These calculated values have been blurred a little, so none is exact.

Here the VBO (bottom layer − the top layer) for Mo0.75W0.25Te2 on GaS (remark: this method failed a lab check: barrier for holes) is given by approximate r2SCAN+rVV10 with HSE06 band edges as about -1.9 eV.
In the case of AgSc on amorphous SiO2 (remark: a learned potential made the glass), the unrelaxed Wad from approximate DFT-r2SCAN is 2.16 J m⁻².
For a system consisting of diffusion of interstitial Fe in yttrium(III) fluoride (YF3) (Pnma, #62, orthorhombic, triply positive, unpaired electrons: 5), the approximate DFT-HSE06 E_mig along [0 1 0] is about 2.4 eV.
As for the Li(i)-B(Ga) associate in alpha-gallium mononitride, the E_bind (> 0 is attractive) for B(Ga)⁰ + Li(i)⁺ → (B(Ga)–Li(i))⁺ with approximate DFT-r2SCAN comes out at 0.37 eV.
If approximate PBE0 is used for the Li(Ga)-Hf(Ga) associate in monoclinic gallium sesquioxide, the resulting E_bind (> 0 is attractive) for Hf(Ga)⁺ + Li(Ga)⁺ → (Hf(Ga)–Li(Ga))²⁺ is -0.01 eV.
Entry for the 4H-SiC–Ta0.7La0.3O2.2 interface (remark: a learned potential made the glass): approximate r2SCAN with hybrid band edges hole barrier height = 2.1 eV.
The approximate DFT-r2SCAN data give the E(As site, 2nd In0.5Al0.5As atomic layer) − E(main interface site) for C replacing As at the interface between In0.5Al0.5As and the In0.5Ga0.5As(001) substrate (1.44×10¹⁴ per cm²) as -0.05 eV.
The approximate DFT-r2SCAN prediction for the segregation energy from bulk Ge of F_i at the Ge/Si(111) heterointerface (1.95×10¹⁴ per cm²) (remark: another sort of site lies lower) is 0.0 eV.
Note on a vacancy of O next to a vacancy of O in wurtzite ZnO (P63mc): metastable (+/0) charge transition level below the CBM with approximate DFT-HSE06 is 1.17 eV.
Going by approximate HSE06 + SOC, the VBO (first layer − the second layer) for the In0.9375Al0.0625As0.5P0.5–In0.875Ga0.125P heterointerface grown on InP(001) should be 0.28 eV.
The approximate DFT-r2SCAN prediction for the E_mig along [0 0 1] of diffusion of interstitial Si in germanium(IV) oxide (GeO2) (P4_2/mnm, #136, rutile, doubly positive) (remark: At the lowest form or the saddle a carrier is only weakly bound, and spreads over much of the supercell) is 1.8 eV.
With exchange and correlation described by approximate DFT-r2SCAN, the average segregation energy per defect for a Σ5(310) grain boundary in Mo with C at interstitial site 1, O at interstitial site 2 and substitutional C at the tight site is about -1.7 eV.
The value we adopt for the approximate r2SCAN+rVV10 with HSE06 band edges VBO (film − the substrate) of an orthorhombic P(010)/hexagonal InGaO3(10-12) junction is 3.7 eV.
Approximate r2SCAN (Ansatz, on a learned potential's structure, mesh ang: 32) average segregation energy per defect for a Σ11(332) grain boundary in Rh, second form, with C in hole 1 and S for its roomy atom and C for its tight atom: -0.29 eV.
Note on F on O's site next to F on O's site in HfZrO4 (Pc, an ordered alloy): E_bind (> 0 is attractive) for Fermi energy at the conduction band edge with approximate DFT-HSE06 is 0.9 eV.
